Surrogate-model predictions (not simulated directly).

Task: estimate the ML-r2SCAN on a learned potential's paths result for Cu vacancy diffusion in AuCu3 [Pm-3m] (path: the easiest).
Answer: migration energy 0.70 eV

Q: What does ML-HSE06 on a learned potential's paths give for La vacancy diffusion in InLaSe3 [Pnma] (ion charge: 1, path: the easiest)?
A: The migration energy is 1.73 eV.

Q: What does ML-HSE06 on a learned potential's paths give for interstitial Au (Au_i) diffusion in AlAuSe2 [I-42d] (ion charge: 1, path: the easiest)?
A: The migration energy is 0.07 eV.

Q: What does ML-HSE06 on a learned potential's paths give for Sn migration by the interstitial mechanism in BaSn6H4C10 [P21/c] (charge: 2, path: the easiest)?
A: The migration energy is 0.69 eV.

Q: What does ML-HSE06 on a learned potential's paths give for O vacancy diffusion in Bi2OSe2 [P4/nmm] (ion charge: -2, path: the easiest)?
A: The migration energy is 0.41 eV.

Task: estimate the ML-r2SCAN+rVV10 on a learned potential's paths result for Hf migration by the vacancy mechanism in BaHfTe2 [R-3] (charge: 2, path: the easiest).
Answer: migration energy 2.01 eV

Q: What does ML-HSE06 on a learned potential's paths give for interstitial Ge (Ge_i) diffusion in CaGe3Te3S [Pnma] (ion charge: 2, path: the easiest)?
A: The migration energy is 0.38 eV.

Q: What does ML-HSE06 on a learned potential's paths give for Ti migration by the interstitial mechanism in HfTi2O6 [P6] (charge: 3, path: the easiest)?
A: The migration energy is 1.81 eV.

Task: estimate the ML-HSE06 on a learned potential's paths result for Lu vacancy diffusion in LuGe2PSe6O3 [R3] (ion charge: 3, path: the easiest).
Answer: migration energy 1.71 eV

Task: estimate the ML-r2SCAN on a learned potential's paths result for O vacancy diffusion in VO2 (vanadium dioxide) [C2/c] (ion charge: -2, path: the easiest).
Answer: migration energy 0.50 eV

Q: What does ML-HSE06 on a learned potential's paths give for O vacancy diffusion in Zr(SeO3)2 (zirconium selenite) [P-3m1] (ion charge: -2, path: the easiest)?
A: The migration energy is 0.59 eV.

Q: What does ML-HSE06 on a learned potential's paths give for Sb migration by the vacancy mechanism in Sb2Te3 [R-3m] (charge: 3, path: the easiest)?
A: The migration energy is 1.17 eV.

Task: estimate the ML-HSE06 on a learned potential's paths result for Hf vacancy diffusion in HfUK2N4 [P2/m] (ion charge: 3, path: the easiest).
Answer: migration energy 2.51 eV

Q: What does ML-r2SCAN+U on a learned potential's paths give for interstitial Na (Na_i) diffusion in Sn2Na14O9 [P-3] (ion charge: 1, path: the easiest)?
A: The migration energy is 0.63 eV.

Q: What does ML-r2SCAN on a learned potential's paths give for La vacancy diffusion in LaInO3 (lanthanum indate) [Pnma] (ion charge: 3, path: the easiest)?
A: The migration energy is 3.08 eV.

Task: estimate the ML-r2SCAN on a learned potential's paths result for Ta vacancy diffusion in PdRu2Ta [P4/mmm] (path: the easiest).
Answer: migration energy 2.52 eV